Within ML-HSE, Ca5Zn2Sb6 (Pbam) is found to have an estimated band-gap energy of 0.25 eV.
Within ML-r²SCAN with HSE06 band edges, N substituting for O in Ca5Ga6O14 (Cmc21, no. 36) (remark: further charges may be stable) is found to have a (+/0) CTL above the VBM of 1.44 eV.
Within ML-r²SCAN, Cd2InSbO6 (R-3, no. 148) (evaluated at temperature T = 300 K) is found to have a phonon thermal conductivity of the isotopically pure crystal of 4.6 W/(m·K).
Within ML-r²SCAN with HSE06's shift, glassy HfAlSiOxNy (Hf:Al:Si = 66:25:9, O:N = 50:50) (remark: a learned potential made the glass; this method failed a lab check) is found to have an estimated band gap energy by the Tauc method of 3.54 eV.
Within ML-r²SCAN, Te in Ta at 700 K is found to have a grain-boundary segregation free energy ΔG_seg of -0.94 eV.
Within ML-r²SCAN, NaGaGe2O6 (C2/c) is found to have an average LTC at 300 K excluding isotope scattering, from r2SCAN Boltzmann transport calculations of 3.8 W/(m·K).
the NiFe2SnO6(130) surface (Pnnm, no. 58) was studied in ML-r²SCAN, where its ionization energy equals 5.78 eV.
Within ML-r²SCAN, the (210) surface of Ta5WRh2 (P-4m2) is found to have a vacuum work function of 4.20 eV.
amorphous SiO2/HfO2 with a mixed-oxide dipole layer (75% Pb, 25% Ga) was studied in ML-r²SCAN (remark: a learned potential made the glass; this method failed a lab check; the HfO2 is largely crystalline), where its ΔVth equals -0.769 V.
Ba2In2O4(O2) (Amm2, no. 38) was studied in ML-r²SCAN, where its electronic part of the relative permittivity (εel) equals 4.57.
Within ML-r²SCAN+rVV10, YMnFeSi2 (I-4m2, no. 119) is found to have a Drude plasma frequency of 2.91 eV.
ZnCu5Mo3O15 (P21/m, no. 11) was studied in ML-r²SCAN, where its K0 equals 65 GPa.
Within ML-r²SCAN, RhMn4P8 (I4/mmm, no. 139) is found to have a modulus of rigidity of 101 GPa.
Within ML-r²SCAN+rVV10 with HSE06 band edges, C on Sb's site in Ba3Sr3Sb2N2 (P63/mmc) (remark: further charges may be stable) is found to have a (0/-) CTL above the VBM of 0.83 eV.
Within ML-r²SCAN, Y2Au4GeBi (P-3m1) is found to have a K0 of 96 GPa.
Within ML-r²SCAN with HSE06 band edges, a Cu vacancy defect in KBi2CuSe4 (Cmc21, no. 36) (under the most favorable growth conditions for the defect) (remark: further charges may be stable) is found to have a formation energy (EF = Eg/2) of 0.30 eV.
V on Li's site in Li2Cu2NpS4 (C2/m) was studied in ML-DD-RSH-CAM (remark: further charges may be stable), where its (+/0) CTL above the VBM equals 1.83 eV.
Within ML-r²SCAN+rVV10 with HSE06 band edges, C2/m CuAl(001) on F-43m BeTe(110) (remark: this method failed a lab check) is found to have an n-type Schottky barrier of 1.45 eV.
Li4Y3BiSe8 (R-3m) was studied in ML-r²SCAN, where its electronic part of the relative permittivity (εel) equals 6.87.
the Cu2ScAlO4(110) surface (C2/m, no. 12) was studied in ML-r²SCAN, where its surface formation energy equals 0.94 J/m2.
Within ML-r²SCAN+rVV10 with HSE06 band edges, Sn on In's site in InGaAlSb3 (Imm2) (remark: further charges may be stable) is found to have a (+/0) CTL above the VBM of 0.93 eV.
NaInTe2 (Ibam, no. 72) was studied in ML-r²SCAN, where its ε∞ (r2SCAN) equals 7.16.
Ca2AgAu3Al4 (P-4m2, no. 115) was studied in ML-r²SCAN, where its K0 equals 85 GPa.
NaSn2Cl5 (Pnnm) was studied in ML-r²SCAN+rVV10, where its mh* equals 1.49 m₀.